Within ML-DFT-r2SCAN, PtAl4Ga5 [C2/m] is found to have an E<sub>form</sub> of -0.18 eV per atom.